Neural-network predictions for materials that may not exist (not simulated directly):

We ran ML-r2SCAN+rVV10 on melt-quenched amorphous hafnium boron silicon oxide (B/(Hf+B+Si) = 0.26, Si/(Hf+B+Si) = 0.13) (remark: a learned potential made the glass) and found that its E is 110 GPa.
We ran ML-r2SCAN+rVV10 on melt-quenched amorphous tantalum lutetium yttrium oxide (Lu/(Ta+Lu+Y) = 0.31, Y/(Ta+Lu+Y) = 0.11) (remark: a learned potential made the glass) and found that its E is 102 GPa.
We ran ML-r2SCAN+rVV10 on melt-quenched amorphous Si₀.₃₈₁N₀.₆₁₉:H (37 at.% H, 2.031 g/cc) (remark: a learned potential made the glass) and found that its E is 81 GPa.
We ran ML-DFT (r2SCAN) on a-Co-Nb-Hf (13 at.% Nb and 10 at.% Hf, balance Co) (remark: a learned potential made the glass; the modulus is about 15% above a fully relaxed glass's) and found that its E is 150 GPa.